ML estimates

With ML-r2SCAN meta-GGA, we obtain for MnSi16B19 (space group P6_3/m) a total magnetic moment per atom of 0.002 μ_B/atom.